ML-r²SCAN+rVV10 predicts that face-centered cubic Pd(111) deposited on tetragonal YSi2(001) (remark: this method failed a lab check) has a work of separation per unit area of 4.61 J m-2. ML-r²SCAN+rVV10 predicts that tetragonal Ti5Si4(001) deposited on rhombohedral CuGaO2(01-12) (remark: this method failed a lab check) has a work of separation per unit area of 2.07 J m-2. ML-r²SCAN+rVV10 predicts that P63mc AlN(0001)B on Fd-3m Si(100) (remark: this method failed a lab check) has a work of separation per unit area of 3.10 J m-2. ML-r²SCAN+rVV10 predicts that full-Heusler Co2FeAl(111) deposited on orthorhombic V2B3(111) (remark: this method failed a lab check) has a work of separation per unit area of 4.79 J m-2. ML-r²SCAN+rVV10 gives face-centered cubic Ag(110) deposited on CaMgF4(010) (Cmc2_1) (remark: this method failed a lab check) a work of separation per unit area of 0.46 J m-2. ML-r²SCAN+rVV10 gives 4H-CdBr2(0001) [4H polytype] deposited on rhombohedral InSe(0001) (remark: this method failed a lab check) a work of separation per unit area of 0.19 J m-2. ML-r²SCAN+rVV10 predicts that trigonal Pr2O2S(01-11) deposited on hexagonal AlN(11-20) (remark: this method failed a lab check) has a work of separation per unit area of 1.60 J m-2. ML-r²SCAN+rVV10 predicts that Pm-3m ZrIr3(100) on Pnma TiSi(110) (remark: this method failed a lab check) has a work of separation per unit area of 5.07 J m-2. ML-r²SCAN+rVV10 predicts that P-4m2 AlGaAs2(100) [zincblende (110)] on P63/mmc Li3P(0001) (remark: this method failed a lab check) has a work of separation per unit area of 0.74 J m-2. ML-r²SCAN+rVV10 predicts that orthorhombic Ag3Sn(100) deposited on tetragonal Ca3BN3(110) (remark: this method failed a lab check) has a work of separation per unit area of 0.97 J m-2. ML-r²SCAN+rVV10 predicts that hexagonal YB2(10-11) deposited on orthorhombic Te2SO7(110) (remark: this method failed a lab check) has a work of separation per unit area of 2.64 J m-2. ML-r²SCAN+rVV10 predicts that cubic ScS(100) deposited on hexagonal ZnO(0001)A (remark: this method failed a lab check) has a work of separation per unit area of 2.32 J m-2. ML-r²SCAN+rVV10 predicts that rhombohedral perovskite LaCuO3(10-14) deposited on cubic BaSnO3(110) (remark: this method failed a lab check) has a work of separation per unit area of 2.89 J m-2. ML-r²SCAN+rVV10 predicts that cubic SrTl(111) deposited on As2SSe2(0001) (R3m) (remark: this method failed a lab check) has a work of separation per unit area of 1.41 J m-2. ML-r²SCAN+rVV10 predicts that bcc Cr(100) deposited on orthorhombic Pd3Te2(110) (remark: this method failed a lab check) has a work of separation per unit area of 2.66 J m-2. ML-r²SCAN+rVV10 gives cubic TiC(100) deposited on rhombohedral Ge4As2Te7(0001) (remark: this method failed a lab check) a work of separation per unit area of 0.49 J m-2. ML-r²SCAN+rVV10 gives orthorhombic Hf3AlN(001) deposited on tetragonal Ba2HfS4(001), lattice match 2 (remark: this method failed a lab check) a work of separation per unit area of 1.28 J m-2. ML-r²SCAN+rVV10 predicts that α-Al(100) deposited on tetragonal ThOS(001) (remark: this method failed a lab check) has a work of separation per unit area of 0.72 J m-2. ML-r²SCAN+rVV10 gives Pnma ZrPtGe(001) on R-3m Bi2Te3(0001) (remark: this method failed a lab check) a work of separation per unit area of 1.15 J m-2. ML-r²SCAN+rVV10 predicts that hexagonal MoP(10-11) deposited on monoclinic La2SiO5(10-1) (remark: this method failed a lab check) has a work of separation per unit area of 1.20 J m-2. ML-r²SCAN+rVV10 predicts that orthorhombic YSi(010) deposited on W5Te4(110) (I4/m) (remark: this method failed a lab check) has a work of separation per unit area of 1.25 J m-2. ML-r²SCAN+rVV10 predicts that rhombohedral Sb2Te3(0001) deposited on monoclinic Bi2Se3O10(100) (remark: this method failed a lab check) has a work of separation per unit area of 0.19 J m-2. ML-r²SCAN+rVV10 predicts that P4/mmm NbIr(101) on Fm-3m TaN(100) (remark: this method failed a lab check) has a work of separation per unit area of 3.60 J m-2. ML-r²SCAN+rVV10 gives Cu3Au-type VIr3(100) deposited on cubic LaPd3(100) (remark: this method failed a lab check) a work of separation per unit area of 4.72 J m-2. ML-r²SCAN+rVV10 predicts that orthorhombic Pt2Ge3(100) deposited on tetragonal BaTiO3(100) (remark: this method failed a lab check) has a work of separation per unit area of 1.44 J m-2. ML-r²SCAN+rVV10 predicts that L12 NbRh3(100) deposited on cubic BaSnO3(100) (remark: this method failed a lab check) has a work of separation per unit area of 3.24 J m-2. ML-r²SCAN+rVV10 predicts that Pmc21 AlGaN2(110) [wurtzite (10-10)] on P-421m BaSe3(100), fit 4 (remark: this method failed a lab check) has a work of separation per unit area of 0.86 J m-2. ML-r²SCAN+rVV10 predicts that rhombohedral Ga2O3(01-12) deposited on cubic HfO2(110) (remark: this method failed a lab check) has a work of separation per unit area of 2.12 J m-2. ML-r²SCAN+rVV10 gives R-3m RbLaS2(10-14) on P-3m1 SnS2(0001) (remark: this method failed a lab check) a work of separation per unit area of 0.29 J m-2. ML-r²SCAN+rVV10 gives P63/mmc PtSn(10-10) on C2/m MnPS3(001), fit 2 (remark: this method failed a lab check) a work of separation per unit area of 0.31 J m-2. ML-r²SCAN+rVV10 predicts that Fm-3m HfO2(110) on Fd-3m La2Hf2O7(110) (remark: this method failed a lab check) has a work of separation per unit area of 1.98 J m-2. ML-r²SCAN+rVV10 gives cubic PbS(111) deposited on cubic BaSnO3(100) (remark: this method failed a lab check) a work of separation per unit area of 0.86 J m-2.